Every entry in this file is a machine-learned estimate of what the listed functional would return, not a calculated or measured result. Some random noise has been added.

With ML-estimated HSE06, the binding energy (positive if they attract) (between neutral defects) for Sr on Ge's site next to interstitial Cl in diamond-cubic Ge (Fd-3m) is 1.83 eV.
With the ML-estimated HSE06 functional, the pairing energy for neutral defects (energy cost of separating the pair) for Ga on Ge's site next to interstitial Ta in zinc-blende SiGe (F-43m, an ordered alloy) works out to 1.9 eV.
In ML-estimated HSE06, the pairing energy for neutral defects (energy released on pairing) associated with the (C_Ge + N_Ge) complex in α-germanium is 0.15 eV.
The E$_{bind}$ (neutral pair from neutral constituents, energy released on pairing) obtained with ML-estimated HSE06 for interstitial Sc next to interstitial Ti in diamond cubic Si (Fd-3m) is 1.11 eV.
Entry for the Ag_i defect trapped by a vacant site bordered by four S in substitutional positions in diamond cubic silicon (Fd3̄m, cubic): ML-estimated HSE06 trapping energy (energy released when the neutral cluster binds one more neutral interstitial) = about 1.9 eV.
For reference, the ML-estimated HSE06 binding energy Eb (neutral pair from neutral constituents, positive means attraction) for Cl at an interstitial site complexed with substitutional Ti in α-germanium is 0.93 eV.
The ML-estimated HSE06 number for the pairing energy for neutral defects (energy cost of separating the pair) of the Cr-Au pair (Cr_Si–Auᵢ) in zinc-blende SiGe (ordered mixed crystal) is 2.6 eV.
[ML-estimated HSE06] The incremental binding energy (separate cluster and interstitial minus the combined complex, all neutral) for Si containing an extra carbon atom between lattice sites attached to a cluster of one Be substituted next to a vacancy is 5.7 eV.
Density functional theory with ML-estimated HSE06 puts the Eb for neutral defects (> 0 is attractive) for a Ru–Be defect pair (Ruᵢ–Be_{Ge}) in Ge (germanium) at about 1.31 eV.
Q: What is the ML-estimated HSE06 interstitial binding energy (relative to the existing neutral cluster and a distant neutral interstitial, positive if bound) for interstitial copper added to a monovacancy with four Al substituted in its first shell in diamond cubic Si (Fd-3m)? A: 1.96 eV.
For a system consisting of the dopant-decorated vacancy BTe2V in Si, the ML-estimated HSE06 cluster binding energy (isolated neutral vacancy and dopants minus the neutral cluster) is 6.5 eV.
In the case of a Fe–O defect pair (Fe_{Si}–O_{i}) in zincblende SiGe (chemically ordered alloy), the binding energy (positive if they attract) (between neutral defects) from ML-estimated HSE06 is 0.69 eV.
For the vacancy-centred Al3V cluster in Si-I, we find the ML-estimated HSE06 full dissociation energy (cost of separating the cluster into a vacancy and individual dopants, all neutral) to be 3.87 eV.
